Estimates for ideal, clean interfaces

ZrMo₂(110) on top of Mo₂GaC(101̄0) was studied in ML-estimated r²SCAN+rVV10, where its work of separation equals 4.07 J/m^2.
Within ML-estimated r²SCAN+rVV10, In(110) on top of Bi₂O₂Te(112) (remark: this method failed a lab check: work of separation) is found to have a work of separation of 0.81 J/m^2.
Fm-3m TaN(100) on Pm-3m Ni3Ge(100) was studied in ML-estimated r²SCAN+rVV10, where its work of separation equals 3.8 J/m^2.
Within ML-estimated r²SCAN+rVV10, Cr₅B₃(112) on top of BaZnOS(010) (remark: this method failed a lab check: work of separation) is found to have a work of separation of 1.76 J/m^2.
Within ML-estimated r²SCAN+rVV10, Zr(0001) on a C-terminated antiperovskite-structured Ti₃AlC(111) substrate (remark: this method has passed no lab check, and failed one on pairs that react) is found to have a work of separation of 4.59 J/m^2.
Within ML-estimated r²SCAN+rVV10, ScRh₃(100) on top of Al(111) is found to have a work of separation of 5.47 J/m^2.
Ir₃Si(101) on top of KO(111) was studied in ML-estimated r²SCAN+rVV10 (remark: this method failed a lab check: work of separation), where its work of separation equals 0.67 J/m^2.